formula, symmetry, system, theory, remark, result
double perovskite Ca3WO6(10-1) grown on rhombohedral NaTmS2(0001), -, -, ML-r²SCAN+rVV10 with HSE06 band edges, 4f levels left out, valence band step from NaTmS2 to Ca3WO6 -1.85 eV
Ba2MgGe2O7, P-421m, Tm substitutional on Mg, ML-HSE06, further charges may be stable; 4f levels left out, transition level ε(+1/0) measured from the VBM 5.05 eV
Hf2Mo2N2O15, P21, -, ML-r²SCAN, -, electron effective mass 6.7 m_e
Bi2O2Se, Pnnm, "interchange of one O atom and one Se atom, charge: 0", ML-r²SCAN, -, formation energy of a close antisite pair 2.99 eV
"glassy SiZrTaON (17.8 at.% Si, 12.6 at.% Zr, 6.7 at.% Ta, 34 at.% O and 29 at.% N)", -, -, ML-r²SCAN+rVV10, a learned potential made the glass, Young's modulus 137 GPa
scheelite-structured BaWO4(001)/Ir(001) interface, -, -, ML-r²SCAN+rVV10 with HSE06 band edges, -, Schottky barrier height for electrons 2.52 eV
Na4TeO5, C2/c, "neutral O vacancy, O-rich", ML-r²SCAN, -, formation enthalpy 2.90 eV
TlFe4BiN2, R3m, -, ML-r²SCAN, without LO-TO splitting, highest Γ-point phonon frequency 583 1/cm
GaN(000-1) with a HfGa3 overlayer, -, -, ML-r²SCAN, -, energy per unit interface area 0.60 J m⁻²
Eu on BeTe(110), -, -, ML-r²SCAN, -, energy per unit interface area -3.30 J m⁻²
fcc Cu(111)/cubic BAs(110), -, -, ML-r²SCAN+rVV10, this method failed a lab check, interfacial work of separation 2.03 J m⁻²
LaMgNi2P2, P-3m1, -, ML-r²SCAN, -, bare plasma frequency ω_pl 3.92 eV